Machine-learning estimates, not calculations

a bcc W(100)/Bi4Se3(0001) junction was studied in ML-r²SCAN+rVV10, where its work of separation per unit area equals 2.58 J/m2.
Pm-3m YbIn(111) on P-3m1 HfTe2(0001) was studied in ML-r²SCAN+rVV10, where its work of separation per unit area equals 1.02 J/m2.
Within ML-r²SCAN+rVV10, a Cu3TaSe4(110)/AlP(100) junction is found to have a work of separation per unit area of 0.82 J/m2.
a CoSn2(100)/TiRu(111) junction was studied in ML-r²SCAN+rVV10, where its work of separation per unit area equals 3.72 J/m2.
an Ir(111)/NaCl(100) junction was studied in ML-r²SCAN+rVV10 (remark: this method failed a lab check: work of separation), where its work of separation per unit area equals 0.53 J/m2.
a Pd(001)/brookite-structured TiO2(001) stack was studied in ML-r²SCAN+rVV10 (remark: this method failed a lab check: a work of adhesion's change between two substrates), where its interface separation energy equals 1.22 J/m2.
Within ML-r²SCAN+rVV10, a Ru2Si(001)/YPd3(100) junction is found to have a work of separation per unit area of 3.48 J/m2.
P42/mnm TaO2(101) on R-3m Sb2Te3(0001) was studied in ML-r²SCAN+rVV10 (remark: this method failed a lab check: work of separation), where its work of separation per unit area equals 0.75 J/m2.
Within ML-r²SCAN+rVV10, a TaGe2(0001)/V6Si5(110) junction is found to have a work of separation per unit area of 3.4 J/m2.
a CuSe2(010)/MgCl2(0001) junction was studied in ML-r²SCAN+rVV10 (remark: this method failed a lab check: work of separation), where its work of separation per unit area equals 0.18 J/m2.
Within ML-r²SCAN+rVV10, P6322 Ni3N(10-11) on P63/mmc Ti3Al(10-10) is found to have a work of separation per unit area of 5.17 J/m2.
C2221 Y3TaO7(110) on F-43m BeSe(111)A was studied in ML-r²SCAN+rVV10, where its work of separation per unit area equals 1.89 J/m2.